Machine-learning estimates, not calculations

ML-estimated r2SCAN+rVV10 predicts that α-Cr2O3(01-12)/perovskite LaRhO3(110) has a work per unit area to separate the interface into two free surfaces of 2.12 J m-2.
ML-estimated r2SCAN+rVV10 predicts that cubic KCl(100)/cubic Ca3SnO(100) has a work per unit area to separate the interface into two free surfaces of 0.4 J m-2.
ML-estimated r2SCAN+rVV10 gives Im-3m V(110) on Fm-3m GeTe(111) (remark: this method failed a lab check: work of separation) a work per unit area to separate the interface into two free surfaces of 2.71 J m-2.
ML-estimated r2SCAN+rVV10 gives orthorhombic FeAl3Si2(001)/cubic CaSe(100) (remark: this method failed a lab check: work of separation) a work per unit area to separate the interface into two free surfaces of 1.04 J m-2.
ML-estimated r2SCAN+rVV10 predicts that hexagonal NbN(10-10)/cubic TbHg(100) has a work per unit area to separate the interface into two free surfaces of 3.08 J m-2.
ML-estimated r2SCAN+rVV10 gives P6/mmm TaB2(10-11) on P6/mmm LaCu2(0001) a work per unit area to separate the interface into two free surfaces of 2.9 J m-2.
ML-estimated r2SCAN+rVV10 predicts that cubic Co2MnSi(111)/rhombohedral Sb(0001) has a work per unit area to separate the interface into two free surfaces of 2.36 J m-2.
ML-estimated r2SCAN+rVV10 predicts that cubic VH2(111)/bcc Cr(100) has a work per unit area to separate the interface into two free surfaces of 3.11 J m-2.
ML-estimated r2SCAN+rVV10 predicts that trigonal HfTe2(0001)/tetragonal Nb3B2(100) has a work per unit area to separate the interface into two free surfaces of 1.58 J m-2.
ML-estimated r2SCAN+rVV10 predicts that rhombohedral KLaO2(10-14)/orthorhombic Sc2S3(001) has a work per unit area to separate the interface into two free surfaces of 0.95 J m-2.
ML-estimated r2SCAN+rVV10 gives hexagonal Nb4AlC3(0001)/zinc-blende BeTe(110) (remark: this method failed a lab check: work of separation) a work per unit area to separate the interface into two free surfaces of 2.08 J m-2.
ML-estimated r2SCAN+rVV10 gives hexagonal NbN(10-11)/antifluorite Rh2P(100) a work per unit area to separate the interface into two free surfaces of 4.78 J m-2.
ML-estimated r2SCAN+rVV10 predicts that TaN(10-10) (P-62m)/monoclinic Sr2B2O5(100) (remark: this method failed a lab check: work of separation) has a work per unit area to separate the interface into two free surfaces of 1.82 J m-2.
ML-estimated r2SCAN+rVV10 gives rhombohedral Y2C(0001)/cubic Li2Te(111) (remark: this method failed a lab check: work of separation) a work per unit area to separate the interface into two free surfaces of 0.65 J m-2.
ML-estimated r2SCAN+rVV10 gives bcc V(100)/spinel ZnRh2O4(100) (remark: this method failed a lab check: work of separation) a work per unit area to separate the interface into two free surfaces of 4.52 J m-2.
ML-estimated r2SCAN+rVV10 predicts that orthorhombic KCuO2(010)/hexagonal GaN(10-10) has a work per unit area to separate the interface into two free surfaces of 0.47 J m-2.
ML-estimated r2SCAN+rVV10 gives tetragonal NbPd3(101)/cubic MgRh2O4(110) (remark: this method failed a lab check: work of separation) a work per unit area to separate the interface into two free surfaces of 4.67 J m-2.
ML-estimated r2SCAN+rVV10 predicts that Pm-3m NdZn(100) on P63/mmc Sr(0001) has a work per unit area to separate the interface into two free surfaces of 1.46 J m-2.
ML-estimated r2SCAN+rVV10 gives orthorhombic CrB(111)/pyroxene-type BiGaO3(100) (remark: this method failed a lab check: work of separation) a work per unit area to separate the interface into two free surfaces of 1.72 J m-2.
ML-estimated r2SCAN+rVV10 gives Pbam Ru5Si3(110) on R-3m NaLuS2(10-14) (remark: this method failed a lab check: work of separation) a work per unit area to separate the interface into two free surfaces of 1.82 J m-2.
ML-estimated r2SCAN+rVV10 gives MAX-phase V2GaC(10-10)/B27-TiB(001) a work per unit area to separate the interface into two free surfaces of 3.61 J m-2.
ML-estimated r2SCAN+rVV10 predicts that Fd-3m LaMg2(100) on P4/nmm AgLaOS(001) (remark: this method failed a lab check: work of separation) has a work per unit area to separate the interface into two free surfaces of 2.81 J m-2.
ML-estimated r2SCAN+rVV10 gives rock-salt ThP(100)/cubic RbCaF3(100) (remark: this method failed a lab check: work of separation) a work per unit area to separate the interface into two free surfaces of 0.74 J m-2.
ML-estimated r2SCAN+rVV10 predicts that P6/mmm AlB2(0001) on Cmcm BaZnOS(010) (remark: this method failed a lab check: work of separation) has a work per unit area to separate the interface into two free surfaces of 0.62 J m-2.
ML-estimated r2SCAN+rVV10 predicts that cubic LiZn(110)/orthorhombic CaTiO3(100) (remark: this method failed a lab check: work of separation) has a work per unit area to separate the interface into two free surfaces of 1.19 J m-2.
ML-estimated r2SCAN+rVV10 gives fcc Rh(100)/orthorhombic RuAs2(101) (remark: this method failed a lab check: work of separation) a work per unit area to separate the interface into two free surfaces of 3.69 J m-2.
ML-estimated r2SCAN+rVV10 gives hexagonal Ti3Se4(10-10)/pyrochlore Bi2Ru2O7(110) a work per unit area to separate the interface into two free surfaces of 2.4 J m-2.
ML-estimated r2SCAN+rVV10 gives L10 NbIr(101)/rhombohedral GaF3(0001) (remark: this method failed a lab check: work of separation) a work per unit area to separate the interface into two free surfaces of 2.18 J m-2.
ML-estimated r2SCAN+rVV10 predicts that cubic TiW(100) [bcc (100)]/WC-type MoP(10-10) has a work per unit area to separate the interface into two free surfaces of 4.81 J m-2.
ML-estimated r2SCAN+rVV10 predicts that rhombohedral CaCO3(10-14)/tetragonal Ag2BaGeS4(110) has a work per unit area to separate the interface into two free surfaces of 0.52 J m-2.
ML-estimated r2SCAN+rVV10 predicts that trigonal IrGe4(0001)/cubic PtSn2(111) has a work per unit area to separate the interface into two free surfaces of 1.62 J m-2.
ML-estimated r2SCAN+rVV10 predicts that hexagonal Pd2Ge(10-10)/α-MoGe2(101) has a work per unit area to separate the interface into two free surfaces of 2.92 J m-2.